Estimated by a model fitted to DFT

[estimated HSE] GaAs, Hf(i) migration, +1 charge state: migration barrier = 1.95 eV
[estimated r²SCAN] 3C-SiC, Si-vacancy-assisted migration of Si-site Zn, +1 charge state: migration barrier = 4.66 eV